ML-r²SCAN predicts that HfNiTi2P2 (space group R3m) has an elastic constant (C11) of 293 GPa.